Surrogate-model predictions

Calculations on Rh(001) on Ta2C(01−12) (anti-CdI2 structure) with surrogate r2SCAN+rVV10 (remark: this method has passed no lab check, and failed one on pairs that react) yield a work of separation of 5.01 J/m2.
With surrogate r2SCAN+rVV10, we obtain for calcium(001) in contact with platinum silicide (011) (remark: this method has passed no lab check, and failed one on pairs that react) a work of separation of 2.46 J/m2.
Calculations on aluminum(111) in contact with Zr-terminated zirconium tin carbide (0001) with surrogate r2SCAN+rVV10 (remark: this method has passed no lab check, and failed one on pairs that react) yield a work of separation of 3.58 J/m2.
Calculations on the cubic argon(100)/cubic barium zirconate (100) interface with surrogate r2SCAN+rVV10 yield a work of separation of 0.17 J/m2.
With surrogate r2SCAN+rVV10, we obtain for P6222 NbGe2(10-10) on C2/m Ni3Sn4(100) a work of separation of 2.93 J/m2.
Calculations on the cubic HoTl(111)/trigonal strontium metaantimonate (112̄0) interface with surrogate r2SCAN+rVV10 (remark: this method failed a lab check: work of separation) yield a work of separation of 3.87 J/m2.
Calculations on the cubic SiGe(110)/tetragonal dysprosium oxytelluride (103) interface with surrogate r2SCAN+rVV10 yield a work of separation of 1.23 J/m2.
Calculations on the cubic VRh₃(100)/hexagonal ThIr₅(0001) interface with surrogate r2SCAN+rVV10 yield a work of separation of 5.74 J/m2.
Calculations on P63/mmc AuSn(10-11) on I4/mcm Co2B(110) with surrogate r2SCAN+rVV10 yield a work of separation of 3.8 J/m2.
Calculations on Im-3m V(100) on P63/mmc MgMoN2(0001) with surrogate r2SCAN+rVV10 (remark: this method failed a lab check: work of separation) yield a work of separation of 1.82 J/m2.
With surrogate r2SCAN+rVV10, we obtain for the tetragonal indium(110)/orthorhombic nickel monoboride (010) interface a work of separation of 1.88 J/m2.
With surrogate r2SCAN+rVV10, we obtain for I4/mcm Hf2Ge(112) on Fm-3m K2Pt(111) (remark: this method failed a lab check: work of separation) a work of separation of 1.85 J/m2.